Estimates, from a fitted model

Table. ML-estimated refractive index.
Zn<sub>0.124</sub>Ca<sub>0.186</sub>Sr<sub>0.38</sub>Ba<sub>0.31</sub>F<sub>2</sub> is 1.48
Ru0.93Ir0.07Se2 is 4.23
RbAl(SiO<sub>3</sub>)<sub>2</sub> is 1.55
Nb<sub>0.46</sub>Ta<sub>0.54</sub>BO<sub>4</sub> is 2.23
AlBr<sub>3</sub>H<sub>12</sub>O<sub>6</sub> is 1.58
Na<sub>2</sub>Ni<sub>2</sub>(SO<sub>4</sub>)<sub>3</sub> is 1.61
MnCrSb<sub>0.97</sub>Sn<sub>0.03</sub> is 4.24
Rb<sub>2</sub>La<sub>8</sub>S<sub>13</sub> is 2.51
PrCsLiNO<sub>5</sub> [#2] is 1.75
AlP<sub>0.8</sub>As<sub>0.2</sub>O<sub>4</sub> is 1.53
Mn<sub>0.98</sub>Fe<sub>0.01</sub>Sn<sub>0.9118</sub>Ti<sub>0.0582</sub>Sc<sub>0.04</sub>B<sub>2</sub>O<sub>6</sub> is 1.86
Cd5Ge5As4P6 is 3.57
CoPH<sub>4</sub>SF<sub>7</sub> is 1.44
Si6In2Be3O18 is 1.62
Zn<sub>0.9367</sub>Co<sub>0.0493</sub>Te<sub>0.755</sub>Sb<sub>0.259</sub> is 3.10
Y2CuTiO6 is 2.18
LaGaOSe1.7Te0.3 is 2.63
Zn<sub>3</sub>In<sub>1.97</sub>Ga<sub>0.03</sub>S<sub>6</sub> is 2.53
Sn<sub>2</sub>CCl<sub>2</sub>O<sub>3</sub> is 1.95
V1.6W0.4O3 [R-3c] is 2.58
Ca<sub>2</sub>H<sub>8</sub>N<sub>2</sub>S<sub>3</sub>O<sub>12</sub> is 1.57
(PH4)2CuBr4 is 1.89
KLiCdSi<sub>4</sub>O<sub>10</sub> is 1.58
BaH<sub>2</sub>FeO<sub>2</sub>F<sub>3</sub> is 1.68
LiSe2Tl is 2.79
SrBr<sub>2</sub>(H<sub>2</sub>O)<sub>2</sub> is 1.71
TbP<sub>2</sub>H<sub>2</sub>NaO<sub>6</sub> is 1.63
ZrCsGaO<sub>4</sub> is 1.80
Zn4WBr2N4 is 2.25
C<sub>6</sub>S<sub>5</sub>Br<sub>2</sub>N<sub>2</sub> is 2.10
FeSe<sub>5</sub>O<sub>5</sub> is 2.28
Ti<sub>4</sub>SiN<sub>2</sub>O<sub>5</sub> is 2.34